Formula & Symmetry & Theory & Electron effective mass [m_e] \\
\hline
Cd$_{2}$RbCs$_{3}$Cl$_{8}$ & P4$_{2}$mc, tetragonal & ML-r2SCAN+rVV10 & 0.52 \\
NiV(SbO4)2 & P21/m & ML-r2SCAN+U & 2.20 \\
NaHf$_{2}$P$_{3}$O$_{12}$ & R$\bar{3}$c, rhombohedral & ML-DFT (r2SCAN) & 4.2 \\
SrIn(BF4)F2 & Pc & ML-DFT (r2SCAN) & 0.95 \\